{"compound": "P63mc InN(11-20) with a Pm-3m HoRh(100) overlayer", "method": "ML-r2SCAN+rVV10", "remark": "this method failed a lab check", "work of separation per unit area [J m⁻²]": 3.13}
{"compound": "P42/nmc ZrO2(001) on P42/mbc SeO2(100)", "method": "ML-r2SCAN+rVV10", "remark": "this method failed a lab check", "work of separation per unit area [J m⁻²]": 0.57}
{"compound": "Fm-3m K2PtCl6(110) with a F-43m BAs(100) overlayer", "method": "ML-r2SCAN+rVV10", "remark": "this method failed a lab check", "work of separation per unit area [J m⁻²]": 0.66}
{"compound": "F-43m CdTe(110) with a Pm-3m LaCd(100) overlayer", "method": "ML-r2SCAN+rVV10", "remark": "this method failed a lab check", "work of separation per unit area [J m⁻²]": 1.70}
{"compound": "Cmcm Hf3AlN(021) with a Fm-3m NaF(100) overlayer", "method": "ML-r2SCAN+rVV10", "remark": "this method failed a lab check", "work of separation per unit area [J m⁻²]": 0.85}
{"compound": "Fm-3m BaS(100) with a Pm-3m LiTl(110) overlayer", "method": "ML-r2SCAN+rVV10", "remark": "this method failed a lab check", "work of separation per unit area [J m⁻²]": 0.58}
{"compound": "Pnma IrGe(001) with a F-43m TiPtSn(100) overlayer", "method": "ML-r2SCAN+rVV10", "remark": "this method failed a lab check", "work of separation per unit area [J m⁻²]": 2.76}
{"compound": "Imma BaPbO3(121) with a Pnma NiSi(011) overlayer", "method": "ML-r2SCAN+rVV10", "remark": "this method failed a lab check", "work of separation per unit area [J m⁻²]": 3.58}
{"compound": "I4/mcm CuAl2(110) with a Fm-3m NbN(100) overlayer", "method": "ML-r2SCAN+rVV10", "remark": "this method failed a lab check", "work of separation per unit area [J m⁻²]": 1.78}
{"compound": "Pnma TcP3(100) with an I41/a CaWO4(112) overlayer", "method": "ML-r2SCAN+rVV10", "remark": "this method failed a lab check", "work of separation per unit area [J m⁻²]": 0.75}
{"compound": "Fd-3m C(110) with a Cmc21 Ge2ON2(010) overlayer, coincidence cell 2", "method": "ML-r2SCAN+rVV10", "remark": "this method failed a lab check", "work of separation per unit area [J m⁻²]": 2.76}
{"compound": "R-3m Sb2Te3(0001) with a P21 Te2O5(001) overlayer", "method": "ML-r2SCAN+rVV10", "remark": "this method failed a lab check", "work of separation per unit area [J m⁻²]": 0.25}
{"compound": "C2221 Y3TaO7(100) on P21/c Ba2TiO4(10-1)", "method": "ML-r2SCAN+rVV10", "remark": "this method failed a lab check", "work of separation per unit area [J m⁻²]": 1.62}
{"compound": "Fd-3m Si(100) with a P63/mmc Lu(10-10) overlayer", "method": "ML-r2SCAN+rVV10", "remark": "this method failed a lab check", "work of separation per unit area [J m⁻²]": 3.10}
{"compound": "Pnma Mg2SiO4(100) with a Pmn21 Ag3PS4(010) overlayer", "method": "ML-r2SCAN+rVV10", "remark": "this method failed a lab check", "work of separation per unit area [J m⁻²]": 0.59}
{"compound": "F-43m BeSe(110) with an I41/amd LuVO4(110) overlayer", "method": "ML-r2SCAN+rVV10", "remark": "this method failed a lab check", "work of separation per unit area [J m⁻²]": 0.88}
{"compound": "P-3m1 MgBr2(0001) with an Im-3m Li(100) overlayer", "method": "ML-r2SCAN+rVV10", "remark": "this method failed a lab check", "work of separation per unit area [J m⁻²]": 0.12}
{"compound": "Fm-3m NbN(100) with a Fm-3m Rh(111) overlayer", "method": "ML-r2SCAN+rVV10", "remark": "this method failed a lab check", "work of separation per unit area [J m⁻²]": 3.57}
{"compound": "Fm-3m Cs2TeBr6(111) with a Fm-3m MgO(100) overlayer", "method": "ML-r2SCAN+rVV10", "remark": "this method failed a lab check", "work of separation per unit area [J m⁻²]": 0.26}
{"compound": "P-6m2 WC(10-10) on Pm-3m K3OI(100)", "method": "ML-r2SCAN+rVV10", "remark": "this method failed a lab check", "work of separation per unit area [J m⁻²]": 1.19}
{"compound": "Fd-3m La2Zr2O7(110) on R-3m RbTbSe2(10-14)", "method": "ML-r2SCAN+rVV10", "remark": "this method failed a lab check", "work of separation per unit area [J m⁻²]": 0.67}
{"compound": "P21/c CaTiSiO5(100) with a Pnma La2TiO5(010) overlayer", "method": "ML-r2SCAN+rVV10", "remark": "this method failed a lab check", "work of separation per unit area [J m⁻²]": 1.25}
{"compound": "I41md NbAs(001) on Pmn21 Ag3PS4(110)", "method": "ML-r2SCAN+rVV10", "remark": "this method failed a lab check", "work of separation per unit area [J m⁻²]": 2.66}
{"compound": "P2/c Lu2WO6(001) with a F-43m BP(110) overlayer", "method": "ML-r2SCAN+rVV10", "remark": "this method failed a lab check", "work of separation per unit area [J m⁻²]": 1.93}